These calculated values have been blurred a little, so none is exact

formula	space group	case	theory	remark	result
baddeleyite-type HfO2	-	complex of a titanium dopant on a hafnium site and an oxygen vacancy	approximate HSE06	-	association energy (Ti_Hf^0 + V_O^+ -> (Ti_Hf-V_O)^+, isolated defects minus complex) 1.17 eV
α-quartz SiO2	P3221	Mg on Si's site next to interstitial K	approximate HSE06	the host may rearrange around Mg_Si–K_i(+1); Mg_Si–K_i(+1) may not be converged; the host may rearrange around Mg_Si(0)	association energy (Mg_Si^0 + K_i^+ -> (Mg_Si-K_i)^+, isolated defects minus complex) 1.75 eV